According to ML-r2SCAN+rVV10, triclinic Ga₂GeS (space group P1̄) has a hole mass of 0.47 m0.

At the ML-r2SCAN+U level, triclinic Ga₄O₅Cl₃ (space group P1̄) shows a hole mass of 4.1 m0.

According to ML-r2SCAN+rVV10, monoclinic Hf₂Sb₃AsO₁₀ (space group P2₁) has a hole mass of 2.37 m0.

At the ML-HSE06 with spin-orbit coupling where it matters, averaged at 300 K level, monoclinic Ca₃In₂As₄ (space group C2/c) (carriers: holes) shows a HSE06 mean hole effective mass m_h* of 0.251 m0.

According to ML-r2SCAN, monoclinic Ag₅Cu₄P₈Cl₅ (space group P2₁) has a hole mass of 2.10 m0.

At the ML-r2SCAN level, orthorhombic Zn(NH₂)Cl (space group Pna2₁) shows a hole mass of 2.58 m0.

At the ML-r2SCAN+rVV10 level, monoclinic UO(V₂O₇) (space group C2/m) shows a hole mass of 3.4 m0.

At the ML-r2SCAN level, rhombohedral CsTl₂AlF₆ (space group R3̄m) shows a hole mass of 3.3 m0.

At the ML-r2SCAN level, Si5Se6 (space group F-43m) shows a hole mass of 1.67 m0.

At the ML-r2SCAN level, monoclinic CuAl₃O₅ (space group Cm) shows a hole mass of 4.1 m0.

According to ML-r2SCAN+U, monoclinic Na₃Mg₂NbO₆ (space group C2/m) has a hole mass of 3.4 m0.

According to an ML model of a calculation of effective masses (r2SCAN on HSE06's structure, without spin-orbit coupling), orthorhombic LiAg₂SbO₄ (space group Pmn2₁) has a ⟨m_h*⟩ of 2.29 m0.